1. Hg0.3125Cd0.6875S0.875Se0.125/In0.875Al0.125As0.125P0.875, pseudomorphic on GaAs(001): ML-HSE06+SOC (remark: this method failed a lab check) VBM of Hg0.3125Cd0.6875S0.875Se0.125 relative to In0.875Al0.125As0.125P0.875 -0.58 eV
2. Ga0.0625In0.9375P/In0.625Al0.25Ga0.125As0.3125P0.6875, pseudomorphic on GaAs0.4375Sb0.5625(110): ML-HSE06+SOC (remark: this method failed a lab check) VBM of In0.9375Ga0.0625P relative to In0.625Al0.25Ga0.125As0.3125P0.6875 -0.07 eV
3. Cd0.5Hg0.5S/Ga0.5Al0.5Sb, pseudomorphic on InP(001): ML-HSE06+SOC (remark: this method failed a lab check) VBM of Hg0.5Cd0.5S relative to Al0.5Ga0.5Sb -1.52 eV
4. In0.5Ga0.5As/In0.5Ga0.5As0.9375P0.0625 on In0.25Al0.75Sb(001): ML-HSE06+SOC (remark: this method failed a lab check) VBM of In0.5Ga0.5As relative to In0.5Ga0.5As0.9375P0.0625 0.00 eV
5. Ge/GaSb0.3125As0.6875, pseudomorphic on Ge(001): ML-HSE06+SOC (remark: this method failed a lab check) VBM of Ge relative to GaAs0.6875Sb0.3125 0.12 eV
6. InAs/In0.25Al0.75Sb on Zn0.375Cd0.625Se(001): ML-HSE06+SOC (remark: this method failed a lab check) VBM of InAs relative to In0.25Al0.75Sb -0.51 eV
7. In0.1875Al0.8125As0.875Sb0.125/Cd0.8125Hg0.1875S, pseudomorphic on InP(110): ML-HSE06+SOC (remark: this method failed a lab check) VBM of In0.1875Al0.8125As0.875Sb0.125 relative to Hg0.1875Cd0.8125S 1.10 eV
8. Al0.125Ga0.875As0.8125P0.1875/Ga0.625Al0.375As, pseudomorphic on Al0.375Ga0.625As(110): ML-HSE06+SOC (remark: this method failed a lab check) VBM of Al0.125Ga0.875As0.8125P0.1875 relative to Al0.375Ga0.625As 0.09 eV
9. In0.75Al0.25As0.5P0.5/AlAs on In0.875Al0.125As(001): ML-HSE06+SOC (remark: this method failed a lab check) VBM of In0.75Al0.25As0.5P0.5 relative to AlAs 0.02 eV
10. InSb0.0625As0.9375/Zn0.1875Cd0.8125S0.625Te0.375, pseudomorphic on InP(001): ML-HSE06+SOC (remark: this method failed a lab check) VBM of InAs0.9375Sb0.0625 relative to Zn0.1875Cd0.8125S0.625Te0.375 0.61 eV
11. Al0.625Ga0.375As/In0.5Al0.5As0.375P0.625 on GaAs(110): ML-HSE06+SOC (remark: this method failed a lab check) VBM of Al0.625Ga0.375As relative to In0.5Al0.5As0.375P0.625 0.11 eV
12. In0.75Al0.25As0.75P0.25/Al0.75Ga0.25As0.5Sb0.5 on InP(110): ML-HSE06+SOC (remark: this method failed a lab check) VBM of In0.75Al0.25As0.75P0.25 relative to Al0.75Ga0.25As0.5Sb0.5 -0.25 eV